CaRhZnSn<sub>2</sub> (space group P4/nmm) / ML-r2SCAN / maximum ρλ over the transport axes: 24 ×10⁻¹⁶ Ω m²
C<sub>6</sub>Pd<sub>5</sub> (space group Immm) / ML-r2SCAN / maximum ρλ over the transport axes: 32 ×10⁻¹⁶ Ω m²
BaCa2Ag2P2 (space group C2/m) / ML-r2SCAN / maximum ρλ over the transport axes: 149 ×10⁻¹⁶ Ω m²
Sr2CuAu3As4 (space group P-4m2) / ML-r2SCAN / maximum ρλ over the transport axes: 45 ×10⁻¹⁶ Ω m²
CaZnSb<sub>2</sub> (space group Pnma) / ML-r2SCAN+rVV10 / maximum ρλ over the transport axes: 366 ×10⁻¹⁶ Ω m²
Bi<sub>4</sub>SiTe<sub>3</sub> (space group P2/c) / ML-r2SCAN+rVV10 / maximum ρλ over the transport axes: 42 ×10⁻¹⁶ Ω m²
Y<sub>4</sub>Pd<sub>3</sub>Ge (space group Pmm2) / ML-r2SCAN / maximum ρλ over the transport axes: 53 ×10⁻¹⁶ Ω m²
Ca<sub>2</sub>Ge<sub>4</sub>IrRh (space group Ibam) / ML-r2SCAN / maximum ρλ over the transport axes: 33 ×10⁻¹⁶ Ω m²